Machine-learning estimates, not calculations

Calculations on P63/mmc Mg(0001) on Fm-3m PtSn2(111) with ML-r2SCAN+rVV10 yield a W_sep of 1.26 J/m2.
With ML-r2SCAN+rVV10, we obtain for a film of Pd(001) on Ti-terminated Ti2GaC(0001) (remark: this method has passed no lab check, and failed one on pairs that react) a W_sep of 5.74 J/m2.